# Properties predicted by machine learning for real and hypothetical materials (not calculations)

Q: What does ML-r2SCAN+rVV10 give for melt-quenched amorphous Ga2O3-SnO2-SiO2 (30.7 mol% Ga2O3 and 24.8 mol% SiO2, balance SnO2) (remark: a learned potential made the glass)?
A: The energy of formation ΔE_f is -2.07 eV/atom.

Q: What does ML-r2SCAN+rVV10 give for melt-quenched amorphous As29Ge33Sb38 (remark: a learned potential made the glass)?
A: The energy of formation ΔE_f is 0.13 eV/atom.

Q: What does ML-r2SCAN+rVV10 give for melt-quenched amorphous Ge31Se15Te54 (remark: a learned potential made the glass)?
A: The energy of formation ΔE_f is 0.01 eV/atom.

Q: What does ML-r2SCAN+rVV10 give for amorphous As12Ge22Se35In31 (remark: a learned potential made the glass)?
A: The energy of formation ΔE_f is -0.27 eV/atom.

Q: What does ML-r2SCAN+rVV10 give for melt-quenched amorphous Sb11Se54Si14Te21 (remark: a learned potential made the glass)?
A: The energy of formation ΔE_f is -0.18 eV/atom.

Task: estimate the ML-r2SCAN+rVV10 result for melt-quenched amorphous Si0.18B0.12C0.45N0.25 (ρ = 2.898 g/cm³) (remark: a learned potential made the glass).
Answer: energy of formation ΔE_f -0.13 eV/atom

Task: estimate the ML-r²SCAN result for a-Al41Co37Si22 (remark: a learned potential made the glass).
Answer: energy of formation ΔE_f -0.26 eV/atom

Q: What does ML-r2SCAN+rVV10 give for melt-quenched amorphous Hf0.91Si0.09OxNy (N/(N+O) = 0.12) (remark: a learned potential made the glass)?
A: The energy of formation ΔE_f is -3.40 eV/atom.

Task: estimate the ML-r2SCAN+rVV10 result for melt-quenched amorphous Ga2O3-GeO2-Nb2O5 (34.8 mol% Ga2O3 and 16.7 mol% Nb2O5, balance GeO2) (remark: a learned potential made the glass).
Answer: energy of formation ΔE_f -2.10 eV/atom

Q: What does ML-r²SCAN give for a-Fe75Ge5Sb13Ta7 (remark: a learned potential made the glass)?
A: The energy of formation ΔE_f is 0.11 eV/atom.

Q: What does ML-r2SCAN+rVV10 give for amorphous Ge17In22Ba61 (remark: a learned potential made the glass)?
A: The energy of formation ΔE_f is -0.37 eV/atom.

Q: What does ML-r2SCAN+rVV10 give for melt-quenched amorphous HfO2-MgO-Al2O3 (33.5 mol% MgO and 11.7 mol% Al2O3, balance HfO2) (remark: a learned potential made the glass)?
A: The energy of formation ΔE_f is -3.44 eV/atom.

Q: What does ML-r2SCAN+rVV10 give for melt-quenched amorphous Ga15La51Se34 (remark: a learned potential made the glass)?
A: The energy of formation ΔE_f is -1.42 eV/atom.

Task: estimate the ML-r2SCAN+rVV10 result for amorphous Nb66Te34 oxide (remark: a learned potential made the glass).
Answer: energy of formation ΔE_f -2.30 eV/atom

Q: What does ML-r²SCAN give for a-La8Mo20W72 (remark: a learned potential made the glass)?
A: The energy of formation ΔE_f is 0.46 eV/atom.

Q: What does ML-r2SCAN+rVV10 give for melt-quenched amorphous P0.85Ga0.15O2.35 (remark: a learned potential made the glass)?
A: The energy of formation ΔE_f is -2.27 eV/atom.

Q: What does ML-r2SCAN+rVV10 give for amorphous Sn57Al28Si15 oxide (remark: a learned potential made the glass)?
A: The energy of formation ΔE_f is -2.26 eV/atom.

Task: estimate the ML-r²SCAN result for a-B16Co69Si15 (remark: a learned potential made the glass).
Answer: energy of formation ΔE_f -0.06 eV/atom

Q: What does ML-r²SCAN give for a-Fe16Hf17Ni8Zr59 (remark: a learned potential made the glass)?
A: The energy of formation ΔE_f is 0.02 eV/atom.

Task: estimate the ML-r2SCAN+rVV10 result for amorphous Si54Hf39Al7 oxide (remark: a learned potential made the glass).
Answer: energy of formation ΔE_f -3.23 eV/atom

Q: What does ML-r2SCAN+rVV10 give for melt-quenched amorphous Ga2O3-SiO2 (43.9 mol% Ga2O3, balance SiO2) (remark: a learned potential made the glass)?
A: The energy of formation ΔE_f is -2.37 eV/atom.

Q: What does ML-r2SCAN+rVV10 give for melt-quenched amorphous Nb2O5-TeO2 (43.9 mol% Nb2O5, balance TeO2) (remark: a learned potential made the glass)?
A: The energy of formation ΔE_f is -2.22 eV/atom.

Q: What does ML-r2SCAN+rVV10 give for amorphous Si82Zn14Ta4 oxide (remark: a learned potential made the glass)?
A: The energy of formation ΔE_f is -2.82 eV/atom.

Task: estimate the ML-r2SCAN+rVV10 result for amorphous Y56Hf44 oxide (remark: a learned potential made the glass).
Answer: energy of formation ΔE_f -3.77 eV/atom

Task: estimate the ML-r2SCAN+rVV10 result for melt-quenched amorphous SnO2-ZnO-TeO2-Al2O3 (30.4 mol% ZnO, 19.6 mol% TeO2 and 8.7 mol% Al2O3, balance SnO2) (remark: a learned potential made the glass).
Answer: energy of formation ΔE_f -1.87 eV/atom

Q: What does ML-r2SCAN+rVV10 give for amorphous Zn43Te37Ta20 oxide (remark: a learned potential made the glass)?
A: The energy of formation ΔE_f is -1.83 eV/atom.

Q: What does ML-r2SCAN+rVV10 give for melt-quenched amorphous Zr0.65Al0.35OxNy (N/(N+O) = 0.38) (remark: a learned potential made the glass)?
A: The energy of formation ΔE_f is -2.71 eV/atom.

Task: estimate the ML-r²SCAN result for a-Co73Mn5Y22 (remark: a learned potential made the glass).
Answer: energy of formation ΔE_f 0.02 eV/atom

Task: estimate the ML-r2SCAN+rVV10 result for melt-quenched amorphous Sb8Se74Si18 (remark: a learned potential made the glass).
Answer: energy of formation ΔE_f -0.23 eV/atom

Q: What does ML-r2SCAN+rVV10 give for melt-quenched amorphous ZrO2-Al2O3-La2O3-Y2O3 (28.9 mol% Al2O3, 9.9 mol% La2O3 and 2.1 mol% Y2O3, balance ZrO2) (remark: a learned potential made the glass)?
A: The energy of formation ΔE_f is -3.53 eV/atom.

Task: estimate the ML-r2SCAN+rVV10 result for amorphous La43Ta36Al21 oxynitride with 42% N (remark: a learned potential made the glass).
Answer: energy of formation ΔE_f -2.60 eV/atom

Task: estimate the ML-r2SCAN+rVV10 result for amorphous B39Nb31N30 at 3.157 g/cm³ (remark: a learned potential made the glass).
Answer: energy of formation ΔE_f -0.43 eV/atom